Values estimated by a neural network for materials that may not exist (not simulated directly).

We ran ML-r²SCAN+rVV10 on Cu(001) on PdCoO2(01−11) (delafossite structure) (remark: this method failed a lab check) and found that its work of interfacial separation per unit area is 2.32 J/m^2.

When the Al-terminated Ti<sub>2</sub>AlN(0001)/W(110) interface is calculated with ML-r²SCAN+rVV10 (remark: this method failed a lab check), the work of interfacial separation per unit area is 4.56 J/m^2.

When Rh(111) on ZrO2(001) (tetragonal zirconia structure) is calculated with ML-r²SCAN+rVV10 (remark: this method failed a lab check), the work of interfacial separation per unit area is 1.47 J/m^2.

We ran ML-r²SCAN+rVV10 on the YAlO<sub>3</sub>(100)/Cd(0001) interface (remark: this method failed a lab check) and found that its work of interfacial separation per unit area is 0.70 J/m^2.

When CuAu(101) on MoO2(100) (tugarinovite structure) is calculated with ML-r²SCAN+rVV10 (remark: this method failed a lab check), the work of interfacial separation per unit area is 1.19 J/m^2.

We ran ML-r²SCAN+rVV10 on Sb(0001) on Al2O3(11−20) (corundum structure) (remark: this method failed a lab check) and found that its work of interfacial separation per unit area is 0.35 J/m^2.

We ran ML-r²SCAN+rVV10 on Mo(110) on CaF2(111) (fluorite structure) (remark: this method failed a lab check) and found that its work of interfacial separation per unit area is 0.56 J/m^2.

We ran ML-r²SCAN+rVV10 on the Y<sub>2</sub>O<sub>3</sub>(110)/Sn(100) interface (remark: this method failed a lab check) and found that its work of interfacial separation per unit area is 0.84 J/m^2.

We ran ML-r²SCAN+rVV10 on the PdCoO<sub>2</sub>(01−11)/Cr(110) interface (remark: this method failed a lab check) and found that its work of interfacial separation per unit area is 3.60 J/m^2.

We ran ML-r²SCAN+rVV10 on the Pd<sub>2</sub>Si(0001)/Ir(001) interface (remark: this method failed a lab check) and found that its work of interfacial separation per unit area is 4.06 J/m^2.

We ran ML-r²SCAN+rVV10 on the Ta-terminated Ta<sub>2</sub>AlC(0001)/In(101) interface (remark: this method failed a lab check) and found that its work of interfacial separation per unit area is 3.16 J/m^2.

When Sr(111) on B-ended MoB2(0001) (rhombohedral MoB2 structure) is calculated with ML-r²SCAN+rVV10 (remark: this method failed a lab check), the work of interfacial separation per unit area is 2.83 J/m^2.

We ran ML-r²SCAN+rVV10 on the Mo<sub>2</sub>B(101)/Rh(001) interface (remark: this method failed a lab check) and found that its work of interfacial separation per unit area is 5.49 J/m^2.

We ran ML-r²SCAN+rVV10 on the Ta<sub>3</sub>N<sub>5</sub>(110)/Al(111) interface (remark: this method failed a lab check) and found that its work of interfacial separation per unit area is 1.45 J/m^2.

When the TaC(001)/Au(111) interface is calculated with ML-r²SCAN+rVV10 (remark: this method failed a lab check), the work of interfacial separation per unit area is 1.90 J/m^2.

When the YTaO<sub>4</sub>(010)/Sb(0001) interface is calculated with ML-r²SCAN+rVV10 (remark: this method failed a lab check), the work of interfacial separation per unit area is 0.30 J/m^2.

When Cu(001) on MgF2(110) (rutile structure) is calculated with ML-r²SCAN+rVV10 (remark: this method failed a lab check), the work of interfacial separation per unit area is 0.60 J/m^2.

When the Ta<sub>2</sub>O<sub>5</sub>(100)/W(110) interface is calculated with ML-r²SCAN+rVV10 (remark: this method failed a lab check), the work of interfacial separation per unit area is 1.93 J/m^2.

We ran ML-r²SCAN+rVV10 on the α-cristobalite-structured SiO<sub>2</sub>(111)/Cu(111) interface (remark: this method failed a lab check) and found that its work of interfacial separation per unit area is 0.64 J/m^2.

When the LiAlO<sub>2</sub>(100)/Ag(001) interface is calculated with ML-r²SCAN+rVV10 (remark: this method failed a lab check), the work of interfacial separation per unit area is 0.50 J/m^2.

When the CaSnO<sub>3</sub>(001)/La(001) interface is calculated with ML-r²SCAN+rVV10 (remark: this method failed a lab check), the work of interfacial separation per unit area is 3.50 J/m^2.

We ran ML-r²SCAN+rVV10 on the BeO(10−10)/Sc(0001) interface (remark: this method failed a lab check) and found that its work of interfacial separation per unit area is 1.25 J/m^2.

We ran ML-r²SCAN+rVV10 on TiAl(101) on Nb2O5(100) (B-type pentoxide structure) (remark: this method failed a lab check) and found that its work of interfacial separation per unit area is 2.74 J/m^2.

When the MgCO<sub>3</sub>(10−14)/Ca(001) interface is calculated with ML-r²SCAN+rVV10 (remark: this method failed a lab check), the work of interfacial separation per unit area is 0.72 J/m^2.